Estimated by a model fitted to DFT

Q: What does ML-predicted r2SCAN+rVV10 give for NbAs$_{2}$(001) [C2/m] deposited on BiVO$_{4}$(010) [C2/c] (remark: this method failed a lab check: work of separation)?
A: The interfacial work of separation is 1.91 J/m².

Q: What does ML-predicted r2SCAN+rVV10 give for Hf$_{2}$Ge(211) [I4/mcm] deposited on V$_{3}$Ge(100) [Pm$\bar{3}$n]?
A: The interfacial work of separation is 3.73 J/m².

Q: What does ML-predicted r2SCAN+rVV10 give for the Ti$_{2}$N(110) (anti-rutile structure)–CuPd(110) interface (remark: this method has passed no lab check, and failed one on pairs that react)?
A: The interfacial work of separation is 3.66 J/m².

Q: What does ML-predicted r2SCAN+rVV10 give for Pd(111) [Fm$\bar{3}$m] deposited on Ag(100) [Fm$\bar{3}$m]?
A: The interfacial work of separation is 2.93 J/m².

Q: What does ML-predicted r2SCAN+rVV10 give for Ti$_{2}$O$_{3}$(0001) [R$\bar{3}$c] deposited on In(101) [I4/mmm]?
A: The interfacial work of separation is 1.51 J/m².

Task: estimate the ML-predicted r2SCAN+rVV10 result for AgGaS$_{2}$(110) [I$\bar{4}$2d] deposited on CdSiAs$_{2}$(110) [I$\bar{4}$2d].
Answer: interfacial work of separation 0.82 J/m²

Task: estimate the ML-predicted r2SCAN+rVV10 result for RbHoSe$_{2}$(11$\bar{2}$0) [R$\bar{3}$m] deposited on InSe(0001) [P6$_{3}$/mmc].
Answer: interfacial work of separation 0.27 J/m²

Task: estimate the ML-predicted r2SCAN+rVV10 result for Zr$_{5}$Si$_{3}$(10$\bar{1}$1) [P6$_{3}$/mcm] deposited on RbSmS$_{2}$(10$\bar{1}$4) [R$\bar{3}$m] (remark: this method failed a lab check: work of separation).
Answer: interfacial work of separation 1.56 J/m²

Task: estimate the ML-predicted r2SCAN+rVV10 result for Ni$_{2}$In$_{3}$(01$\bar{1}$1) [P$\bar{3}$m1] deposited on Mg(0001) [P6$_{3}$/mmc].
Answer: interfacial work of separation 1.55 J/m²

Q: What does ML-predicted r2SCAN+rVV10 give for P6/mmm ScB2(11-20) on P6/mmm ThIr5(10-10)?
A: The interfacial work of separation is 5.41 J/m².

Task: estimate the ML-predicted r2SCAN+rVV10 result for ScPt$_{3}$(110) [Pm$\bar{3}$m] deposited on FeAs$_{2}$(010) [Pnnm] (remark: this method failed a lab check: work of separation).
Answer: interfacial work of separation 2.73 J/m²

Q: What does ML-predicted r2SCAN+rVV10 give for NbIr$_{3}$(100) [Pm$\bar{3}$m] deposited on RuSi(110) [P2$_{1}$3] (remark: this method failed a lab check: work of separation)?
A: The interfacial work of separation is 4.82 J/m².

Task: estimate the ML-predicted r2SCAN+rVV10 result for Mo$_{2}$B(001) [I4/mcm] deposited on TmMg(100) [Pm$\bar{3}$m].
Answer: interfacial work of separation 4.29 J/m²

Task: estimate the ML-predicted r2SCAN+rVV10 result for ZrN(100) [Fm$\bar{3}$m] deposited on Ca$_{4}$Bi$_{2}$O(001) [I4/mmm] (remark: this method failed a lab check: work of separation).
Answer: interfacial work of separation 0.89 J/m²

Task: estimate the ML-predicted r2SCAN+rVV10 result for CaSnO$_{3}$(10$\bar{1}$4) [R$\bar{3}$] deposited on CuGaSe$_{2}$(110) [I$\bar{4}$2d].
Answer: interfacial work of separation 1.05 J/m²

Task: estimate the ML-predicted r2SCAN+rVV10 result for Fm-3m HfN(100) on Fd-3m Ge(100) (remark: this method failed a lab check: work of separation).
Answer: interfacial work of separation 1.89 J/m²

Q: What does ML-predicted r2SCAN+rVV10 give for LiPd(10$\bar{1}$0) [P$\bar{6}$m2] deposited on ZnSnP$_{2}$(110) [I$\bar{4}$2d] (remark: this method failed a lab check: work of separation)?
A: The interfacial work of separation is 2.36 J/m².

Q: What does ML-predicted r2SCAN+rVV10 give for R-3m KYS2(10-14) on Pnma P2O5(100)?
A: The interfacial work of separation is 0.3 J/m².

Q: What does ML-predicted r2SCAN+rVV10 give for P42/nmc Nb4O5(101) on P6/mmm NdGa2(10-12)?
A: The interfacial work of separation is 2.47 J/m².

Task: estimate the ML-predicted r2SCAN+rVV10 result for Pt$_{2}$Ge$_{3}$(100) [Pnma] deposited on Pd$_{2}$B(010) [Pnnm].
Answer: interfacial work of separation 2.62 J/m²

Task: estimate the ML-predicted r2SCAN+rVV10 result for I4/mmm In(101) on Pm-3m SrTl(111).
Answer: interfacial work of separation 1.29 J/m²

Q: What does ML-predicted r2SCAN+rVV10 give for BaZrO$_{3}$(100) [Pm$\bar{3}$m] deposited on FeSe$_{2}$(001) [Pnnm]?
A: The interfacial work of separation is 0.73 J/m².

Task: estimate the ML-predicted r2SCAN+rVV10 result for R-3m Sb(01-15) on Im-3m Mo(100).
Answer: interfacial work of separation 3.24 J/m²

Task: estimate the ML-predicted r2SCAN+rVV10 result for ThP(100) [Fm$\bar{3}$m] deposited on CdS(10$\bar{1}$0) [P6$_{3}$mc] (remark: this method failed a lab check: work of separation).
Answer: interfacial work of separation 0.9 J/m²

Q: What does ML-predicted r2SCAN+rVV10 give for Cmcm TiSi2(010) on P63/mmc Ho(10-10)?
A: The interfacial work of separation is 3.58 J/m².

Task: estimate the ML-predicted r2SCAN+rVV10 result for Hf(0001) [P6$_{3}$/mmc] deposited on Pd$_{4}$Se(001) [P$\bar{4}$2$_{1}$c].
Answer: interfacial work of separation 4.95 J/m²

Task: estimate the ML-predicted r2SCAN+rVV10 result for Zr$_{2}$Ni(110) [I4/mcm] deposited on TiRe(111) [Pm$\bar{3}$m].
Answer: interfacial work of separation 5.1 J/m²

Task: estimate the ML-predicted r2SCAN+rVV10 result for Pmmn Ag3Sn(100) on R-3m B6As(01-12) (remark: this method failed a lab check: work of separation).
Answer: interfacial work of separation 2.01 J/m²

Task: estimate the ML-predicted r2SCAN+rVV10 result for NbGa$_{3}$(001) [I4/mmm] deposited on HfSi(210) [Pnma].
Answer: interfacial work of separation 2.75 J/m²

Q: What does ML-predicted r2SCAN+rVV10 give for Pnma NiSi(001) on F-43m BeTe(110) (remark: this method failed a lab check: work of separation)?
A: The interfacial work of separation is 0.97 J/m².

Q: What does ML-predicted r2SCAN+rVV10 give for CuZn(110) on SrHfO3(001) (orthorhombic perovskite structure) (remark: this method failed a lab check: a work of adhesion's change between two substrates)?
A: The interfacial work of separation is 1.06 J/m².

Task: estimate the ML-predicted r2SCAN+rVV10 result for MgAg(111) [Pm$\bar{3}$m] deposited on Li$_{2}$Se(111) [Fm$\bar{3}$m] (remark: this method failed a lab check: work of separation).
Answer: interfacial work of separation 0.64 J/m²